# Approximate values from a learned model for known or invented materials

ML-r2SCAN+rVV10 gives amorphous Ti50Ge38Zr12 oxide (remark: a learned potential made the glass) a ΔEf of -2.73 eV per atom.
ML-r²SCAN gives a (110) slab of Fe₂CuO₄ in I4₁/amd an ionization potential (IP) of 5.51 eV.